A fitted model's guesses for known or invented materials (not simulated directly)

With ML-r2SCAN, we obtain for Ta5N2 in C2/c, #15 a plasmonic quality −ε1/ε2 at 633 nm of 0.00.
Calculations on Ca2InPd3 in Im-3m, #229 with ML-r2SCAN yield a plasmonic quality −ε1/ε2 at 633 nm of 0.90.
With ML-r2SCAN, we obtain for Sc6IrAg5 in Immm, #71 a plasmonic quality −ε1/ε2 at 633 nm of 0.30.
Calculations on Ba3SrGa3 in P63/mmc, #194 with ML-r2SCAN yield a plasmonic quality −ε1/ε2 at 633 nm of 0.05.
Calculations on Zr4PtP in P4/mcc, #124 with ML-r2SCAN yield a plasmonic quality −ε1/ε2 at 633 nm of 0.11.
With ML-r2SCAN, we obtain for Ti5Co6Zn in Immm, #71 a plasmonic quality −ε1/ε2 at 633 nm of 0.00.
With ML-r2SCAN, we obtain for Mg5Au6Zn in Immm, #71 a plasmonic quality −ε1/ε2 at 633 nm of 1.71.
With ML-r2SCAN, we obtain for TbTa5Zr6 in Immm a plasmonic quality −ε1/ε2 at 633 nm of 0.45.
With ML-r2SCAN, we obtain for Ti6GeSe2 in P-62m, #189 a plasmonic quality −ε1/ε2 at 633 nm of 0.27.
Calculations on MgRhPt3 in Cmcm with ML-r2SCAN yield a plasmonic quality −ε1/ε2 at 633 nm of 0.42.
With ML-r2SCAN, we obtain for Zr2VGe in R3m a plasmonic quality −ε1/ε2 at 633 nm of 0.02.
Calculations on MnNb2GaNi21B7 in Cmcm, #63 with ML-r2SCAN yield a plasmonic quality −ε1/ε2 at 633 nm of 0.16.
With ML-r2SCAN, we obtain for MgZn4Al in Immm, #71 a plasmonic quality −ε1/ε2 at 633 nm of 1.12.
Calculations on AcZrOs2 in P4/mmm with ML-r2SCAN yield a plasmonic quality −ε1/ε2 at 633 nm of 0.09.
Calculations on TiGaSn in I4mm, #107 with ML-r2SCAN yield a plasmonic quality −ε1/ε2 at 633 nm of 0.00.
Calculations on La5Sc3S8 in R-3m, #166 with ML-r2SCAN yield a plasmonic quality −ε1/ε2 at 633 nm of 1.47.